Machine-learning estimates, not calculations

Q: What does ML-HSE06 hybrid DFT give for a defect pair of Cd substituting for Hf and Lu substituting for Hf in monoclinic hafnia?
A: The E_bind (neutral pair from neutral constituents, energy released on pairing) is 0.84 eV.